Rough figures, taken from calculations and perturbed at random.

Turning to Ca on Zr's site next to a vacancy of O in monoclinic ZrO2 (P21/c) (remark: the host may rearrange around Ca_Zr–v_O(+2); a lower state of Ca_Zr–v_O(+2) may be missing), the approximate hybrid DFT (HSE06) metastable transition level ε(2+/1+) measured down from the CBM amounts to 3.6 eV.
The value we adopt for the approximate r2SCAN+rVV10 ideal work of separation (W_sep) of Mo(110) on a MgSiN2(100) substrate (remark: this method failed its lab check) is 3.02 J m-2.
Modelling Al on Si's site next to a vacancy of C in 3C-SiC (F-43m) with approximate hybrid DFT (HSE06), one finds that the pair binding energy for Fermi energy at the conduction band edge (positive if bound) is 0.65 eV.
We report the approximate DFT (r2SCAN) migration energy along [0 0 1] for In migration by the interstitial mechanism in Si2N2O (Cmc21, orthorhombic, charge +1) as 0.6 eV.
Approximate PBE0 | the (C_O–Ga_Zr) defect complex in monoclinic ZrO2 (P21/c) (remark: the host may rearrange around C_O(+4)) | pair binding energy for (C_O-Ga_Zr)^3+ from C_O^4+ + Ga_Zr^1- (positive if bound) | 3.1 eV
For the transition level ε(2+/0) measured from the VBM of the (Sb_Si–F_i) defect complex in diamond cubic Si (Fd-3m), approximate DFT (r2SCAN) yields 0.0 eV.
Property: highest saddle-point energy for solute jumps; system: vacancy-assisted diffusion of substitutional phosphorus on silicon sites in SiC (P63mc, 4H, charge state +1) (remark: The program warned of excitonic_instability at the lowest form or on the highest hop, so an electronic state may not be the lowest; At the highest saddle the closed shell isn't the lowest electronic state; If the spin changes on the way, to 2 unpaired electrons, the barrier in r2SCAN could be as low as 5.53 eV; If the spin changes on the way, to 2 unpaired electrons, the barrier in HSE06 could be as low as 6.24 eV); approximate hybrid DFT (HSE06) value: about 6.71 eV.
Turning to F-43m BP(110) on I41/amd HfSiO4(101), the approximate r2SCAN+rVV10 with HSE06 band edges band offset CBM(BP) − CBM(HfSiO4) amounts to -2.18 eV.
The pair binding energy for neutral pair from neutral constituents (positive if bound) obtained with approximate hybrid DFT (HSE06) for the (Cu_Zn–Si_Zn) defect complex in zincite (ZnO) is about 0.68 eV.
In approximate r2SCAN+rVV10 with HSE06 band edges, the band offset CBM(MoTeS) − CBM(Mo0.25W0.75Se2) associated with a MoTeS/W0.75Mo0.25Se2 heterobilayer is -1.0 eV.
Estimated segregation energy from bulk InP for a substitutional Se impurity (As or P site) at the In0.5Ga0.5As/InP(001) interface (0.72·10¹⁴ at./cm²) (approximate DFT (r2SCAN)): 0.02 eV.
For a system consisting of Sb_N at the Al0.25Ga0.75N/GaN(0001) interface (0.71·10¹⁴ at./cm²), the approximate DFT (r2SCAN) segregation energy from bulk GaN is about -0.1 eV.
